| Crystal | Space group | Method | Static permittivity |
|---|---|---|---|
| C2 Li2 O4 | P2₁/c | ML-r²SCAN | 6.15 |
| CaZnO2 | P4/mmm | ML-r²SCANh | 33.3 |
| I1 O6 Pb1 Rb1 | P6₃22 | ML-r²SCAN | 7.6 |
| monoclinic Ca₃SiO₅ | Cm | ML-r²SCANh | 10.5 |
| Cu1 O8 V2 Zn2 | Pmm2 | ML-r²SCAN+U, with HSE06's ε∞ | 10.8 |
| BaSrAs4O12 | Amm2 | ML-r²SCAN | 8.5 |
| F6 Ga1 Li1 | R-3 | ML-r²SCAN and HSE06 | 6.21 |
| Ag1 N2 P1 | I-42d | ML-r²SCAN | 10.8 |
| Cr2 Fe3 O12 Sb4 | Cmcm | ML-r²SCAN+U and HSE06 | 14.6 |
| Mo3HSF23 | I4mm | ML-r²SCAN | 4.30 |
| Ba3 Ge2 O7 | P2₁/c | ML-HSE | 12.5 |
| Ba2Mn2Ga3Hg3As3S7 | R3m | ML-r²SCAN | 15.0 |